Estimates from a network trained on simulations for possibly hypothetical materials:

With ML-r2SCAN with hybrid band edges, we obtain for the amorphous Sm0.6Si0.4O1.7/GaN insulator-semiconductor interface (remark: a learned potential made the glass; this method failed a lab check; 4f levels left out) a conduction-band offset ΔEc (Sm0.6Si0.4O1.7 relative to GaN) of 2.42 eV. With ML-r²SCAN, we obtain for Na7CN2 (P-3m1) a shear elastic modulus of 6.9 GPa. With ML-r²SCAN, we obtain for TiGa2AsAu4 (Pmmn) a mean linear CTE at 300 K of 15.8 10⁻⁶/K. With ML-r²SCAN, we obtain for RbMg(NH)(NH2) (Pnma) an average electron effective mass of 0.38 mₑ. Calculations on a ZnSe(110)/cubic C(111) junction with ML-r2SCAN+rVV10 (remark: this method failed a lab check) yield a separation work of 2.16 J/m2. With ML-r2SCAN+rVV10, we obtain for LiHg8Pd3Se12 (P1) a formation energy of -0.28 eV per atom. Calculations on the (021) surface of Ba2Ti6O11N2 (C2/m) with ML-r²SCAN yield a surface energy γ of 0.92 J/m2. Calculations on K7Zn6Pt6S17 (P-3) with ML-r²SCAN yield a K0 of 37.3 GPa. Calculations on the (010) surface of Nb4AgN2 (Cmcm) with ML-r²SCAN yield a surface energy γ of 2.00 J/m2. Calculations on amorphous Sn47Ta36Zr9In8 oxide with ML-r2SCAN+rVV10 (remark: a learned potential made the glass) yield a gravimetric density of 7.03 g/cm3. Calculations on TiNiBa2O5 (Cm) with ML-r²SCAN yield an electronic contribution to the dielectric constant of 5.00. With ML-HSE06 + spin-orbit coupling, we obtain for CuTmO2 (Pnnm) an effective hole mass of 3.9 mₑ. With ML-HSE06 + spin-orbit coupling, we obtain for In0.5Ga0.5As0.8125P0.1875/Al0.4375Ga0.5625As0.375P0.625, pseudomorphic on GaAs(001) (remark: this method failed a lab check) a valence band offset ΔEv (positive if lower in Al0.4375Ga0.5625As0.375P0.625) of 0.51 eV. Calculations on amorphous Sb11Si7Se45Te37 with ML-r2SCAN with HSE06's shift (remark: a learned potential made the glass; this method failed a lab check) yield an estimated optical gap E_opt from Tauc extrapolation of 0.87 eV. With ML-r²SCAN, we obtain for the (011) face of ReTb3O7 (Amm2) a surface energy γ of 1.10 J/m2. Calculations on lanthanum dissolved at low concentration in Zr (zirconium) (P6_3/mmc) with ML-r²SCAN yield an E_sol relative to the pure solute element of 0.73 eV. Calculations on Sr2C5B4 (Fmmm) with ML-r²SCAN yield a formation energy of -0.30 eV per atom. Calculations on Pd(111) on Li2SiO3(100) (lithium metasilicate structure) with ML-r2SCAN+rVV10 with HSE06 band edges yield an n-type Schottky barrier of 4.01 eV. With an ML model of the study of a defect (r2SCAN, against HSE06's band edges), we obtain for the H_i defect in C9H6N6 (P-1) (remark: further charges may be stable) a defect formation energy E_f (EF at midgap, most favorable chemical potentials) of 1.56 eV. Calculations on AlLu6Y3Ac3N13 (Pm) with ML-HSE yield an electronic contribution to the dielectric constant of 7.12. Calculations on Ir3Ce (Pm-3m) with ML-r²SCAN yield a K0 of 247 GPa. Calculations on WMgLaSrO5N (P1) with ML-TASK yield an estimated energy band gap of 3.55 eV. With ML-r2SCAN+rVV10, we obtain for TaY3Sb5 (P6_3/mcm) a formation energy of -0.88 eV per atom. Calculations on amorphous Si30Se70 with ML-r2SCAN+D3 (remark: a learned potential made the glass) yield an estimated electronic gap not counting tail states of 2.34 eV. With ML-r2SCAN with HSE06 band edges, we obtain for the LaGe/diamond(111) interface (remark: this method failed a lab check) an n-type Schottky barrier of 3.95 eV. With ML-r²SCAN, we obtain for PaFrF6 (R-3) an effective hole mass of 9.8 mₑ. With ML-HSE06 + spin-orbit coupling, we obtain for GaAs0.6875P0.1875Sb0.125/Ge, pseudomorphic on GaAs(001) (remark: this method failed a lab check) a valence band offset ΔEv (positive if lower in Ge) of -0.44 eV. Calculations on the monoclinic Ga2O3(100)/MgAl2C2(0001) interface with ML-r2SCAN+rVV10 with HSE06 band edges yield a valence band offset ΔEv (positive if lower in MgAl2C2) of -3.74 eV. Calculations on Mg2VO7As (Cm) with ML-r²SCAN yield a formation energy of -2.42 eV per atom. With ML-r²SCAN, we obtain for ZrHf7O16 (P-1) an effective hole mass of 2.27 mₑ. Calculations on Y0.58C0.29H0.13 glass (2.087 g/cm3) with ML-r2SCAN+rVV10 (remark: a learned potential made the glass) yield a Young's modulus E of 64 GPa. Calculations on Cr3Si on AlGaAs2(001) with ML-r²SCAN yield an interface energy of 2.13 J/m2.